Machine-learning estimates, not calculations

ML-predicted HSE06 run on monoclinic HfO2, Cu_i-Cu_i pair (remark: shallow levels aren't counted) finished: ε(+3/+2) − E_V = 2.18 eV
estimated HSE06 run on WSe2 (P63/mmc), interstitial B in charge state +3, bulk 2H finished: migration barrier = 1.08 eV